Output of a DFT surrogate (not calculations).

Within ML-r²SCAN, the neutral V_Co defect in Co-Al compound Co2Al5 (space group #194) (in the cobalt-rich limit) is found to have a defect formation energy of 1.4 eV.

EuP5S14 (space group #14) was studied in ML-r²SCAN, where its energy of formation equals -0.5 eV/atom.

GdSb7O19 (space group P-6c2) (at 300 K) was studied in ML-r²SCAN, where its isotopically pure lattice thermal conductivity equals 8 W/(m K).

Within ML-r²SCAN, KSr2IO6 (space group #14) (remark: without LO-TO splitting) is found to have a top optical phonon of 717 cm-1.

the scandium chromium lanthanum oxide ScCrLaO6 (space group #163) (temp. 300 K) was studied in ML-r²SCAN+U, where its isotopically pure lattice thermal conductivity equals 2.4 W/(m K).

SrMoO4 (101) (I41/a)/AlN (10-10) (P63mc) was studied in ML-r²SCAN+rVV10 with HSE06 band edges, where its valence offset (film less substrate) equals -2.2 eV.

Within ML-r²SCAN with HSE06 band edges, Se on As's site in CaAs2O6 (space group P-31m) (in the growth that favours it most) (remark: further charges may be stable) is found to have a formation energy with Fermi level in mid gap of 0.8 eV.

The W_Nb defect in NbSe2Cl2 (space group #2) was studied in an ML model of the study of a defect (r²SCAN+rVV10, against HSE06's band edges) (remark: further charges may be stable), where its defect's formation energy in mid-gap, under the growth that favours it equals 1.1 eV.

The (010) surface of Sc-Hf-Zn compound ScHf2Zn2 (space group #63) was studied in ML-r²SCAN, where its work function equals 3.8 eV.

Nd3Al5SiO14 (space group #143) was studied in ML-r²SCAN, where its electronic permittivity by r2SCAN equals 3.4.

Within ML-r²SCAN, the (001) surface of lithium barium tungsten oxide Li2BaW2O8 (space group #15) is found to have an ionization energy of 7.3 eV.

Within ML-r²SCAN, the (210) surface of BaO (space group Fm-3m) (from the bulk band edges) is found to have an ionization energy of 3.1 eV.

Within ML-r²SCAN+rVV10, non-crystalline zirconium magnesium oxynitride (Zr0.55Mg0.45O1.308N0.162) (remark: a learned potential made the glass) is found to have a density of 4.6 g/cm³.

RhIrO4 (space group P21/c) was studied in ML-HSE06, where its predicted band gap equals 0.1 eV.

Within ML-r²SCAN+rVV10, a single arsenic impurity atom in Ge (space group #166) is found to have a heat of solution from its element of 0.2 eV.

Fe4ZnAl5 (space group P4/m) was studied in ML-r²SCAN, where its plasma frequency equals 2.3 eV.